Machine-learning estimates, not calculations

compound, space group, case, functional, remark, result
SiC, -, "vacancy-assisted Fe on Si sites (with V_Si) [0], 4H", estimated r2SCAN, -, kinetic barrier to long-range diffusion 4.66 eV
Si2N2O, Cmc21, "N-site C with an adjacent N vacancy, q = 0, orthorhombic", ML-HSE06, -, migration barrier 4.74 eV
Al2O3, -, "Pd on interstitial sites in charge state +1, θ-phase", ML-estimated r2SCAN, -, diffusion barrier 0.36 eV
beta-Ga2O3, C2/m, complex of chlorine replacing an oxygen atom and interstitial chromium, ML-HSE06, -, binding energy (Fermi level at the conduction band's bottom) 0.03 eV
polar orthorhombic HfO2, -, Cr atom at an interstitial site [+6], ML-HSE06, -, migration barrier 2.51 eV
hexagonal La2O3, -, P_La substitution beside substitutional beryllium on the lanthanum sublattice, surrogate HSE06, shallow levels aren't counted, ε(+4/+3) referenced to the valence band edge 0.24 eV
Ge, Fd-3m, "W hopping via vacancies, diamond-cubic, on Ge's site, paired with a vacancy of Ge, charge +1", ML-predicted r2SCAN, -, long-range migration barrier 1.68 eV
low quartz (SiO2), -, single C atom replacing O in the first coordination shell of an interstitial O atom, estimated HSE06, shallow levels aren't counted, transition level above valence band (0/-1) 5.16 eV
diamond, -, Ag at a site normally held by C with the K interstitial as its nearest neighbour, surrogate HSE06, shallow levels aren't counted, transition level above valence band (0/-1) 2.47 eV
monoclinic ZrO2, -, Hf_Zr-Cu_i complex, ML-predicted HSE06, shallow levels aren't counted, position of the +1/-1 level above the VBM 4.58 eV
zinc-blende GaAs, -, nearest-neighbor pair of a W_Ga substitution and tellurium substituting for arsenic, ML-predicted HSE06, shallow levels aren't counted, position of the +2/+1 level above the VBM 0.63 eV
bixbyite In2O3, Ia-3, Co at an interstitial site paired with Ni occupying one In site at nearest-neighbour distance, ML-predicted HSE06, -, binding energy (attraction positive) for Ni_In(-1) + Co_i(+1) → Ni_In–Co_i(0) 0.87 eV
rock-salt MgO, -, nearest-neighbor pair of substitutional Na on the Mg sublattice and C substituting for O, estimated HSE06, -, binding energy with pair and constituents neutral 2.76 eV
zircon (ZrSiO4), -, 1NN complex of Sc on the Si sublattice with Zn substituting for Si, ML-predicted HSE06, -, defect-pair binding energy for Sc_Si(+1) + Zn_Si(+1) → Sc_Si–Zn_Si(+2) 0.38 eV
zinc-blende GaP, -, Ta on the Ga site next to a H interstitial, estimated HSE06, -, binding energy (Fermi level at mid-gap) 0.96 eV
zinc-blende ZnTe, -, Ti on Zn's site next to a vacancy of Te, ML-estimated HSE06, -, binding energy associated with Ti_Zn(0) + v_Te(+2) → Ti_Zn–v_Te(+2) 0.37 eV
c-Si, -, Ge_Si-Cl_i complex, ML-HSE06, -, binding energy in the neutral charge state -0.05 eV
HfZrO4, Pc, "C on O's site next to Fe on Zr's site, an ordered alloy", estimated HSE06, shallow levels aren't counted, thermodynamic charge transition level (-3/-4) from the valence band 3.84 eV
rutile TiO2, -, Be on Ti's site next to a vacancy of Ti, estimated HSE06, -, pair binding energy at total charge 0 0.87 eV
zinc-blende AlAs, -, mobile interstitial Sn with charge 0, ML-predicted r2SCAN, -, energy barrier for diffusion (excluding formation) 1.08 eV
wurtzite AlN, -, complex of As on the N site and Cl substituting for N, ML-HSE06, shallow levels aren't counted, ε(+2/0) above the valence band maximum 4.66 eV
cubic CaF2, -, Ba-on-Ca substitution and substitutional B on the Ca site on neighbouring sites, estimated HSE06, -, reaction energy gain for B_Ca(-1) + Ba_Ca(0) → B_Ca–Ba_Ca(-1) 0.46 eV
"In0.5Ga0.5As, with In and Ga in alternate (001) planes (the real alloy is mostly random)", -, hydrogen atom at an interstitial site beside a chlorine atom occupying an arsenic site, estimated HSE06, shallow levels aren't counted, (+3/+1) level measured from the valence band maximum 0.1 eV
wurtzite GaN, -, 1NN complex of substitutional Nb on the Ga site with the Ti-on-Ga substitution, surrogate HSE06, -, "complex binding energy, Nb_Ga(0) + Ti_Ga(+1) → Nb_Ga–Ti_Ga(+1) 0.31 eV"
zinc-blende CdTe, -, Co_i interstitial paired with a Ni atom at an interstitial site, ML-estimated HSE06, shallow levels aren't counted, transition level below conduction band (+2/+1) 1.26 eV